Compound; Symmetry; System; Theory; Remark; Result
C₁₂H₉Cl₃INO; No. 2; -; ML-r2SCAN+rVV10; -; effective hole mass 8 m0
Ag2RuO4; C2/m; -; ML-r2SCAN+U; -; predicted E_g 0.0 eV
Ag2Al2Se3S; C2; interstitial Li; an ML model of the study of a defect (r2SCAN, against HSE06's band edges); further charges may be stable; defect formation energy E_f (E_F at midgap, most favorable chemical potentials) 0.9 eV
BaCaSnSb₉Au₇; No. 62; -; ML-HSE06; -; predicted E_g 0.0 eV